crystal & symmetry & system & functional & remark & result \\
\hline
K$_{0.5}$Ag$_{0.5}$Ta$_{0.75}$Nb$_{0.25}$O$_3$–AgNbO$_3$ heterointerface, strained to PbZrO$_3$ (001) & - & - & an ML model of a dielectric-dependent hybrid+SOC & this method failed a lab check & hole barrier from the first layer into the second -0.38 eV \\
Fr$_3$CsNb$_4$S$_4$O$_8$ & No. 2 & - & ML-r²SCAN+rVV10 & - & mean electron effective mass 3.2 electron masses \\
BiAsO4 & Pna21 & - & ML-r²SCAN & - & electronic permittivity by r2SCAN 4.39 \\
SrZn$_2$Ru$_4$O$_{11}$ & No. 15 & v$_\text{O}^{0}$ center, O-rich & ML-r²SCAN & - & formation energy 3.35 eV \\